However they are worded, all statements below give machine-learned estimates of the named method's results, not calculations or measurements. Some random noise has been added.

Within estimated hybrid DFT (HSE06), the binding energy (isolated defects minus complex) for neutral defects for the tellurium-tin pair (Te_As–Sn_Ga) in GaAs comes to 0.48 eV.
Property: E_bind (isolated defects minus complex) for neutral pair from neutral constituents; system: Mg on Mo's site next to interstitial Pt in 2H-MoS2 (P63/mmc); estimated hybrid DFT (HSE06) value: 1.3 eV.
For reference, the estimated hybrid DFT (HSE06) association energy (positive means attraction) for neutral defects for a vacancy on the O sublattice neighboring P substituting for O in C-type yttria is 5.0 eV.
For the binding energy E_b (positive = bound) for neutral defects for Ta on Al's site next to interstitial Nb in α-Al2O3 (R-3c), the estimated hybrid DFT (HSE06) value is 2.6 eV.
With exchange and correlation described by estimated hybrid DFT (HSE06), the pair binding energy (positive if bound) for neutral pair from neutral constituents for a Nb–Ag defect pair (Nb_Ga–Ag_i) in 3C-gallium(III) phosphide is 1.1 eV.
In estimated hybrid DFT (HSE06), the binding energy (positive if they attract) (between neutral defects) associated with the Bi_As–Si_As complex in zinc blende gallium arsenide (No. 216) is 0.4 eV.
The binding energy (neutral defects, isolated defects minus complex) obtained with estimated hybrid DFT (HSE06) for a nickel–gallium defect pair ($\mathrm{Ni_{i}}$–$\mathrm{Ga_{Al}}$) in B3 AlAs is 0.2 eV.
The E_bind for neutral defects (energy released on pairing) obtained with estimated hybrid DFT (HSE06) for P on Ga's site next to Ru on Ga's site in zinc-blende GaSb (F-43m) is about 1.0 eV.
For the silver-oxygen pair (Ag_Si–Oᵢ) in alpha-quartz silica (P3₂21, no. 154), the pairing energy (isolated defects minus complex) for neutral pair from neutral constituents at the estimated hybrid DFT (HSE06) level of theory is 1.88 eV.
When the Ta interstitial neighboring the vanadium interstitial in hafnium oxide (HfO2) (Pca21) is treated with estimated hybrid DFT (HSE06), the pair binding energy (neutral defects, positive means attraction) is about 0.3 eV.
With exchange and correlation described by estimated hybrid DFT (HSE06), the binding energy (positive if they attract) (between neutral defects) for the C–Cr complex (C_i–Cr_i) in β-Si3N4 is 5.68 eV.
